Rough figures, taken from calculations and perturbed at random

compound, symmetry, case, method, remark, result
4H-SiC, -, P on C's site next to Ti on Si's site, approximate HSE06, -, "binding energy, neutral complex from neutral partners 1.28 eV"
HfO2, Pca21, Al on Hf's site next to La on Hf's site, approximate HSE06, the host may rearrange around Al_Hf–La_Hf(0), binding energy (positive if they attract) (between neutral defects) 1.87 eV
monoclinic ZrO2, -, complex of an oxygen vacancy and a vacancy on the zirconium site, approximate HSE06, v_Zr can rearrange into a lower defect, binding energy (positive if they attract) (Fermi level at the conduction band's bottom) 0.5 eV
alpha-Al2O3, R-3c, one F atom in place of a host O atom and La occupying one Al site on neighbouring sites, approximate HSE06, the host may rearrange around F_O–La_Al(+3), "complex binding energy, F_O(+1) + La_Al(+2) → F_O–La_Al(+3) -0.36 eV"